Approximate values: calculated results with some random noise added.

With the approximate r²SCAN+rVV10 with HSE06 band edges functional, the Ev(CaF2) - Ev(PrAlO3) for PrAlO3(10-14) covered by CaF2(110) (remark: 4f levels left out) works out to -2.5 eV.
Result for Be4B on Ga2AsSb(001) (remark: this method failed its lab check), approximate r²SCAN with HSE06 band edges level, ΦBp: 0.0 eV.
We report the approximate r²SCAN+rVV10 with HSE06 band edges Ec(PbI2) - Ec(In2Se3-up) for a PbI2/In2Se3-up van der Waals heterostructure as about 0.62 eV.
As for a pair made of beryllium replacing gallium and a gallium-on-arsenic antisite in ZB gallium arsenide, the complex binding energy ((Be_Ga–Ga_As) (q = +1) formed from Be_Ga (q = -1) + Ga_As (q = +1) + h⁺, positive means attraction) with approximate DFT-HSE06 comes out at 0.34 eV.
Q: What is the approximate r²SCAN (VASP, relaxed) change in electron barrier height (ΔΦB,n) for Se for Si in plane 1 (site 2, with 4 Si as neighbours) at a contact of amorphous Ti0.33Si0.67 on Si, sample 2? A: about -0.1 eV.
[approximate DFT-r2SCAN] The (+/0) level relative to the valence band maximum for a pair made of magnesium replacing aluminum and the hydrogen interstitial in w-aluminum nitride is about -0.21 eV.
According to approximate PBE0, the (8+/6+) level relative to the valence band maximum for a pair made of sulfur replacing oxygen and tin replacing hafnium in monoclinic hafnium oxide (P21/c) (remark: S_O–Sn_Hf(+8) has rearranged away from the named sites; the host may rearrange around S_O–Sn_Hf(+8); S_O–Sn_Hf(+8) may not be converged; the host may rearrange around S_O–Sn_Hf(+6); S_O–Sn_Hf(+6) may not be converged; a level of S_O–Sn_Hf may be missing) equals 0.1 eV.
Applied to a pair made of hafnium replacing aluminum and oxygen replacing nitrogen in 2H-aluminum nitride, approximate DFT-HSE06 gives the complex binding energy (p-type limit, EF = Ev, positive means attraction) as about -0.62 eV.
Based on approximate DFT-r2SCAN, the W_sep (unrelaxed) for Hf3Pt on amorphous HfO2 (remark: a learned potential made the glass) is estimated at about 3.58 J/m2.
Our approximate DFT-r2SCAN estimate of the (2-/3-) level relative to the valence band maximum for a germanium–silicon divacancy in zinc-blende Si0.5Ge0.5 (F-43m, chemically ordered alloy) (remark: v_Ge–v_Si can rearrange into a lower defect) is 0.74 eV.
Note on F on O's site next to F on O's site in rutile TiO2 (P42/mnm) (remark: sensitive to the host's soft mode): (2+/0) level relative to the valence band maximum with approximate DFT-HSE06 is 3.33 eV.
The approximate DFT-HSE06 functional places the migration barrier in the (0 0 1) plane for N migration by the interstitial mechanism in WS2 (P63/mmc, bulk 2H, charge 0, unpaired electrons: 1) at about 2.9 eV.
The approximate DFT-HSE06 functional places the (-/2-) level relative to the valence band maximum for a pair made of aluminum replacing silicon and magnesium replacing silicon in quartz (silica) (P3221) at about 3.4 eV.
In approximate HSE06 + SOC, the Ec(In0.625Ga0.375As) - Ec(AlAs0.5Sb0.5) associated with the interface of AlAsSb (Sb content 50%) with InGaAs (In content 62.5%), coherently strained to (001)-oriented InP is -0.96 eV.
For the GB segregation energy at the energetically preferred site for Pb dissolved in Au at 650 K, the approximate DFT-r2SCAN value is about -0.5 eV.
